Estimates for ideal, clean interfaces

* YMg(110) on a palladium(110) substrate: ML-predicted r2SCAN+rVV10 work of separation 4.54 J/m²
* technetium(10-11) on a ruthenium dioxide (110) substrate: ML-predicted r2SCAN+rVV10 work of separation 3.57 J/m²
* Mo3Ga(110) on a ditantalum nitride (10-10) substrate: ML-predicted r2SCAN+rVV10 work of separation 5.06 J/m²
* FeNi(001) on a ruthenium aluminide (100) substrate: ML-predicted r2SCAN+rVV10 work of separation 5.27 J/m²
* dimolybdenum nitride (001) on a hafnium(10-10) substrate: ML-predicted r2SCAN+rVV10 work of separation 4.23 J/m²
* CuAl(001) on a gold(I) bromide (001) substrate: ML-predicted r2SCAN+rVV10 (remark: this method failed a lab check: work of separation) work of separation 0.68 J/m²
* Nb3B2(111) on an aluminum(110) substrate: ML-predicted r2SCAN+rVV10 work of separation 3.57 J/m²
* YPt2(100) on a potassium(111) substrate: ML-predicted r2SCAN+rVV10 work of separation 1.22 J/m²
* Ti3AlN(110) on a niobium disilicide (10-10) substrate: ML-predicted r2SCAN+rVV10 work of separation 4.33 J/m²
* scandium dodecaboride (111) on a LuRh2(111) substrate: ML-predicted r2SCAN+rVV10 work of separation 5.67 J/m²
* cobalt distannide (100) on a tungsten carbide (10-11) substrate: ML-predicted r2SCAN+rVV10 work of separation 2.6 J/m²
* Pt3Ge(112) on a potassium(110) substrate: ML-predicted r2SCAN+rVV10 work of separation 1.72 J/m²
* P-3m1 Sb2Te(0001) on R-3m RbNdO2(0001): ML-predicted r2SCAN+rVV10 (remark: this method failed a lab check: work of separation) work of separation 0.33 J/m²
* Cmcm ZrSi2(001) on Im-3m Li(110): ML-predicted r2SCAN+rVV10 work of separation 1.82 J/m²
* MgPSe3(0001) on a silver oxide (100) substrate: ML-predicted r2SCAN+rVV10 work of separation 0.68 J/m²
* P21/m Ir4Si5(001) on Pbam Y4C5(100): ML-predicted r2SCAN+rVV10 work of separation 2.63 J/m²